Surrogate-model predictions for possibly hypothetical materials (not first-principles results).

Q: What does ML-DFT (r2SCAN) give for SiO2/HfO2 (amorphous, oxide dipole layer with Al/Yb = 50/50) (remark: a learned potential made the glass; this method failed a lab check; the HfO2 is largely crystalline)?
A: The threshold voltage shift is -0.084 V.

Task: estimate the ML-DFT (r2SCAN) result for N12 Rh1 Ta11 (C2).
Answer: predicted bandgap energy 0.00 eV